# Predictions of a model fitted to DFT for possibly hypothetical materials (not simulated directly)

We ran ML-r2SCAN+rVV10 on the RbI(100)/Si(110) interface (remark: this method failed a lab check) and found that its work of separation W_sep is 0.27 J m⁻².